# Properties predicted by machine learning (not first-principles results)

According to ML-r²SCAN with HSE06 band edges, AlGaSb2(110) with a TiPt3 overlayer (remark: this method failed a lab check) has an n-type Schottky barrier of 0.48 eV.
According to ML-r²SCAN+rVV10 with HSE06 band edges, Tl(0001) in contact with Zr-terminated orthorhombic perovskite-structured CaZrO3(010) has an n-type Schottky barrier of 1.99 eV.
According to ML-r2SCAN meta-GGA, monoclinic SmLa3S6 in P2_1/m, monoclinic (at 300 K) has a lattice thermal conductivity without isotope scattering of 2.65 W/(m·K).
At the ML-r2SCAN meta-GGA level, monoclinic Ni4CuGa in C2/m, monoclinic shows a plasma frequency of 5.01 eV.